Q: What does ML-r²SCAN+rVV10 give for Ta16H22CdBr4O8 (P-1)?
A: The estimated electronic band gap is 0.47 eV.